However they are worded, all statements below give machine-learned estimates of the named method's results, not calculations or measurements. Some random noise has been added.

The short answer is that the ML-r2SCAN+rVV10 film-substrate work of separation (including relaxation, with the impurity remaining on the surface where it is more stable) for Co (0001) on quartz-structured SiO2 (0001) with a sheet density of 3.2e14 aluminum atoms per cm² where the two meet (remark: this method failed a lab check: a work of adhesion's change between two substrates) is 0.4 J m-2.
Q: What is the ML-HSE06 sequential binding energy (energy with which the preformed neutral cluster holds one further neutral interstitial) for a vacant site bordered by one Ga in substitutional positions in silicon-I after capturing the silver interstitial? A: about 4.1 eV.
Entry for the Ta (110)/polar orthorhombic hafnia-structured HfO2 (110) junction incorporating oxygen at an areal density of 5.5 nm^-2 (remark: this method failed a lab check: a work of adhesion's change between two substrates): ML-r2SCAN+rVV10 relaxed work of adhesion = 1.38 J m-2.
With exchange and correlation described by ML-HSE06, the binding energy of the complex (positive means attraction) for neutral defects for Ba on B's site next to interstitial Nb in cubic BAs (F-43m) is 2.4 eV.
Modelling the Al_Si substitutional defect at the SiGe (001) face beneath a layer of TaSn2 (remark: an idealized interface) with ML-r2SCAN, one finds that the dopant segregation energy (best interface site relative to the semiconductor interior, negative if the interface is preferred) is -1.2 eV.
We report the ML-r2SCAN relaxed work of separation (cost per unit area of detaching the film, with the impurity on the more favourable face) for a film of V (110) on LaAlO3 (11-20) with titanium at 8.7 atoms per nm² at the interface (remark: not checked against measurements) as about 2.1 J m-2.
For interstitial gold attached to a vacancy decorated with three Sn on adjacent substitutional sites in α-germanium, ML-HSE06 gives the trap binding energy (last interstitial only, all species neutral, positive if trapped) as 3.68 eV.
ML-r2SCAN predicts the dopant segregation energy (positive if the dopant prefers the semiconductor interior to every interface site) for the Al_Si substitutional defect at the interface of Si (110) with an overlayer of Sr (remark: an idealized interface) to be -1.3 eV.
Result for the W_i defect at the interface of NiGe (MnP type) on Si (111) (remark: an idealized interface), ML-r2SCAN level, interface segregation energy (referenced to the dopant inside the semiconductor, negative if the best interface site attracts it): about -2.0 eV.
The ML-r2SCAN number for the relaxed separation work of Sb (0001) in contact with Ta-ended Ta2N (0001) across an interface containing 5.5 atoms of boron per square nanometre (remark: not checked against measurements) is 1.8 J m-2.
